Machine-learning estimates, not calculations

Task: estimate the estimated hybrid DFT (HSE06) result for the As_N–Li_Al center in AlN.
Answer: binding energy Eb (energy released on pairing) for neutral pair from neutral constituents 2.94 eV